# Surrogate-model predictions for known or invented materials

Calculations on Ag2AlBS4 in P21/m, No. 11 with ML-r2SCAN, quasi-harmonic to first order yield a mean linear thermal expansion coefficient at 300 K from r2SCAN of 10.3 ×10⁻⁶ K⁻¹. With ML-r2SCAN meta-GGA, we obtain for the (0001) surface of Sc3TlB5 in R-3m a work function φ of 4.33 eV.